Machine-learning estimates (not simulated directly).

Ga₀.₃₅Si₀.₁Se₀.₅₅ glass
functional: ML-r2SCAN+rVV10
remark: a learned potential made the glass
density ρ: 4.48 g/cm³

melilite-type Sr₂Al₂SiO₇
functional: ML-r2SCAN
electronic contribution to the dielectric constant: 2.77